Neural-network predictions (not simulated directly)

1. CN2O2Pb2 in P-3m1: ML-r2SCAN optical dielectric constant calculated with r2SCAN 4.80
2. Hg0.5Mg0.5S0.5Te0.5/In0.75Ga0.25As0.4375Sb0.5625 heterostructure, coherently strained to (110)-oriented AlAs0.4375Sb0.5625: ML-HSE06 with spin–orbit coupling (remark: this method failed a lab check) ΔE_c (In0.75Ga0.25As0.4375Sb0.5625 relative to Hg0.5Mg0.5S0.5Te0.5) -0.03 eV
3. Ba16O33Sb7Sn3 in R3c: ML-HSE06 with spin-orbit coupling where it matters, over all directions effective mass of electrons 3.2 m_e
4. Ca6O8Ti in Fm-3m, Li at the Ca position (Li_Ca): ML-HSE06 (remark: further charges may be stable) (+1/0) defect level above the top of the valence band 0.56 eV
5. copper indium oxide (01-12) [R-3m] with a silver thiophosphate (100) [Pmn21] overlayer: ML-r²SCAN+rVV10 with HSE06 band edges ΔE_v (Ag3PS4 relative to CuInO2) -0.34 eV
6. GaRhSn in P-62m: ML-r²SCAN+rVV10 heat of formation -0.41 eV/atom
7. IrPb4 in P3121, interchange of one Pb atom and one Ir atom, charge: 0: ML-r2SCAN energy cost of swapping two nearby atoms 2.43 eV
8. K2Cu2NpTe4 in C2/m: ML-r²SCAN+rVV10 effective mass of electrons 2.9 m_e